Estimates for ideal, clean interfaces

Formula; Method; Ideal work of separation [J/m2]
CaO(100) [Fm-3m]/Cu2CdSiSe4(110) [Pmn21] stack; ML-estimated r2SCAN+rVV10; 0.45